crystal, space group, method, plasma frequency [eV]
orthorhombic Ga₆Ni₆La, "Immm, no. 71", ML-r2SCAN, 3.4
tetragonal TbPr₂Si₃PoRh, "P4/nmm, no. 129", ML-r2SCAN, 2.9
triclinic IrPd₅Ta₄, "P1̄, no. 2", ML-r2SCAN, 3.6
orthorhombic AuLaSr₂Ba, "Cmmm, no. 65", ML-r2SCAN, 2.1
orthorhombic GaZn₂Ti₂, "Cmmm, no. 65", ML-r2SCAN, 3.2
monoclinic Pt₂Ca₂Ba₃, "C2/m, no. 12", ML-r2SCAN, 2.1
tetragonal Ni₁₂Ta₅Ge₃As₂N₂, "I4/mmm, no. 139", ML-r2SCAN, 2.8
NbPt6Ag, P4/mmm, ML-r2SCAN, 4.4
monoclinic AuLa₄C, "C2/c, no. 15", ML-r2SCAN, 1.9
monoclinic Sr₂ScGeIr₁₅O₈, "C2/m, no. 12", ML-r2SCAN, 2.9
tetragonal Cu₂Ru₂Gd, "I4/mmm, no. 139", ML-r2SCAN, 4.2
tetragonal Sn₂InRh, "P4/mmm, no. 123", ML-r2SCAN, 5.7
CaY2GeC, P4/mmm, ML-r2SCAN, 1.1
tetragonal La₄SiTe₃, "I4/mmm, no. 139", ML-r2SCAN+rVV10, 3.5
hexagonal Ga₃IrMg₃Si₂, "P6̄2m, no. 189", ML-r2SCAN, 5.0
trigonal RuMn₈Nb₃, "P3m1, no. 156", ML-r2SCAN, 1.2